Approximate values from a learned model for materials that may not exist (not simulated directly).

F24Na12O24Rb3Tl9W8 (space group P-1) | ML-r2SCAN meta-GGA | estimated least direct gap with spin-orbit coupling 3.4 eV
Br2CdCl2Na2 (space group Cmmm) | ML-HSE06 hybrid DFT | estimated least direct gap 4.5 eV
CsGaO4Zn2 (space group I-42m), (0 0 1) surface | ML-r2SCAN meta-GGA | estimated gap at face 1.9 eV
MoTi (space group P4/mmm), (101) surface | ML-r2SCAN meta-GGA | tensile surface stress averaged over directions 2.0 N/m